Estimates, from a fitted model

For each compound: ML-estimated Debye temperature Θ_D [K]; ML-estimated T_m [K]
Ta6Al16Ni7, 443 1700
Zn3Mg0.3Cd0.7IrO6, 360 1500
BaGaSbO5, 380 1800
Pb0.2Sn0.79Se0.21Te0.8, 191 1000
Sc0.5203Hf0.4257Fe3.934Al8, 530 1600
Mo5As0.8B2.2, 474 2400
Ta7Ni3Sn8, 299 1600
Cr2Co15S15, 414 1400
La0.5Ho0.5, 157 1400
Hf0.49Ta0.51, 154 2400
PtSb2Te (Im-3, #204), 215 1200
BaRhFeAs2, 263 1500
Mn2Sb0.96As0.04, 232 1200
BaMg3Ru4O12, 473 1600
CeRh2Sb2, 250 1600
Nb0.52Hf0.48Fe2, 413 1900
ScAsRh, 294 1900
RhGe2, 340 1300
ErFe4As12, 414 1400
ErGeS (Pnna, #52), 317 1700
Ta4LaCu3O12, 425 1700
Al5OsRh, 433 1700
NaSmSe2 (R-3m, #166), 239 1700
Eu0.95Fe4Sb11.97Bi0.03, 283 1200
Ni2Ge2Pt, 298 1200
Na2Ni3Se4, 218 1100
SrYCu2Zn, 209 920
Ca2ZnSb2, 255 1400
TaReAs, 274 2100
BaZr9Co2, 236 1300
EuOsSi, 230 1800
Pd3P2 (Pnma, #62), 246 1300